Estimated by a model fitted to DFT

{"compound": "Cu(111) on TaC(001) (rock salt structure)", "method": "ML-estimated r2SCAN+rVV10", "remark": "this method has passed no lab check, and failed one on pairs that react", "separation work [J m⁻²]": 2.5}
{"compound": "Hf(0001) on MgWO4(010) (wolframite structure)", "method": "ML-estimated r2SCAN+rVV10", "remark": "this method failed a lab check: a work of adhesion's change between two substrates", "separation work [J m⁻²]": 2.32}
{"compound": "YPt2(111) deposited on NbB2(0001)", "method": "ML-estimated r2SCAN+rVV10", "ideal work of separation (W_sep) [J m⁻²]": 5.06}
{"compound": "SeO2(100) deposited on NaYS2(0001)", "method": "ML-estimated r2SCAN+rVV10", "ideal work of separation (W_sep) [J m⁻²]": 0.51}
{"compound": "Al(110) deposited on Ru(10-10)", "method": "ML-estimated r2SCAN+rVV10", "ideal work of separation (W_sep) [J m⁻²]": 4.24}
{"compound": "V5Si3(101) deposited on TaB2(0001)", "method": "ML-estimated r2SCAN+rVV10", "ideal work of separation (W_sep) [J m⁻²]": 4.87}
{"compound": "HoTe(100) deposited on Mg(10-10)", "method": "ML-estimated r2SCAN+rVV10", "ideal work of separation (W_sep) [J m⁻²]": 0.97}
{"compound": "LiGa(110) deposited on Li(110)", "method": "ML-estimated r2SCAN+rVV10", "ideal work of separation (W_sep) [J m⁻²]": 1.41}
{"compound": "MgB9N(0001) deposited on MoSe2(0001)", "method": "ML-estimated r2SCAN+rVV10", "ideal work of separation (W_sep) [J m⁻²]": 0.47}
{"compound": "In(101) deposited on RuAl(110)", "method": "ML-estimated r2SCAN+rVV10", "ideal work of separation (W_sep) [J m⁻²]": 2.79}
{"compound": "Cu(100) deposited on tetragonal ZrO2(001)", "method": "ML-estimated r2SCAN+rVV10", "remark": "this method failed a lab check: work of separation", "ideal work of separation (W_sep) [J m⁻²]": 1.14}
{"compound": "I-42m Cu2CdSnTe4(101) on P42/mnm Bi2MgO6(110)", "method": "ML-estimated r2SCAN+rVV10", "ideal work of separation (W_sep) [J m⁻²]": 1.73}
{"compound": "FeAl6(100) deposited on Pd16S7(110)", "method": "ML-estimated r2SCAN+rVV10", "ideal work of separation (W_sep) [J m⁻²]": 3.63}
{"compound": "K2S(110) deposited on TmOI(001)", "method": "ML-estimated r2SCAN+rVV10", "ideal work of separation (W_sep) [J m⁻²]": 0.24}
{"compound": "ScGe2(021) deposited on LiI(110)", "method": "ML-estimated r2SCAN+rVV10", "remark": "this method failed a lab check: work of separation", "ideal work of separation (W_sep) [J m⁻²]": 0.48}
{"compound": "YCo5(0001) deposited on Ba3SnO(111)", "method": "ML-estimated r2SCAN+rVV10", "ideal work of separation (W_sep) [J m⁻²]": 2.41}